This document contains no calculations or measurements, only machine-learned estimates of what each named method would give. Some random noise has been added.

System: an interface between PdSn<sub>3</sub> and Si(001) containing a substitutional B atom (remark: an idealized interface); functional: ML-estimated DFT-r2SCAN; segregation energy (dopant energy at the best interface site minus that inside the semiconductor): -0.5 eV.
The short answer is that the ML-estimated DFT-HSE06 E_bind for neutral defects (energy cost of separating the pair) for the complex formed by platinum replacing cadmium and sulfur replacing tellurium (Pt_Cd–S_Te) in CdTe (cadmium telluride) is -0.2 eV.
If ML-estimated DFT-HSE06 is used for a complex of one vacancy and one P on adjoining lattice sites in diamond cubic Si (Fd3̄m, cubic) after capturing the Ta_i defect, the resulting incremental binding energy (separate cluster and interstitial minus the combined complex, all neutral) is about 3.0 eV.
With exchange and correlation described by ML-estimated DFT-r2SCAN, the relaxed interfacial work of separation for the Au(111)-on-Ga<sub>2</sub>O<sub>3</sub>(11-20) (corundum type) interface carrying O at an areal density of 11.7 nm^-2 (remark: not checked against measurements) is about 0.3 J m⁻².
If you need the interfacial dopant segregation energy for an interstitial Ru atom at the plane of contact between ZrSi<sub>2</sub> (C49) and Ge(111) (remark: an idealized interface), ML-estimated DFT-r2SCAN gives about -2.13 eV.
ML-estimated DFT-HSE06 puts the E_bind for neutral defects (isolated defects minus complex) for Li on the Ce site next to interstitial Al in ceria (cerium(IV) oxide) (Fm-3m) at 5.26 eV.
Turning to the (W_i–Bi_S) defect complex in zinc-blende ZnS, the ML-estimated DFT-HSE06 association energy for neutral defects (> 0 is attractive) amounts to 3.4 eV.
Going by ML-estimated DFT-HSE06, the binding energy (positive if they attract) (between neutral defects) for an As-on-Zn substitution next to a Pd-on-Zn substitution in B4 zinc(II) oxide should be 1.9 eV.
The value we adopt for the ML-estimated DFT-r2SCAN film-substrate work of separation (including relaxation, with the impurity remaining on the surface where it is more stable) of the Au(111)-on-bixbyite-type Sc<sub>2</sub>O<sub>3</sub>(110) interface carrying O at a coverage of 0.67 ML (remark: not checked against measurements) is 1.1 J m⁻².
The entry for the iron–manganese complex (Fe(Ge)–Mn(Ge)) in diamond-cubic germanium records the ML-estimated DFT-HSE06 binding energy (positive if they attract) (between neutral defects) as about 1.54 eV.
